Output of a DFT surrogate for real and hypothetical materials (not first-principles results).

Bi₂Te₂Se(0001)/SrAs(10-10)
functional: ML-r²SCAN+rVV10
remark: this method failed a lab check
W_sep: 0.66 J m⁻²

PbSe(100)/LaCd(110)
functional: ML-r²SCAN+rVV10
remark: this method failed a lab check
W_sep: 1.52 J m⁻²